These calculated values have been blurred a little, so none is exact

Task: estimate the approximate r2SCAN result for vacancy-mediated cobalt diffusion in Ni (space group Fm-3m) (fcc, on Ni's site, paired with a vacancy of Ni).
Answer: activation energy for migration (in all three dimensions) 1.24 eV

Task: estimate the approximate r2SCAN result for Ta-site Au with an adjacent Ta vacancy in TaN (space group P-6m2) (WC-type).
Answer: migration energy (within the (0 0 1) plane) 3.02 eV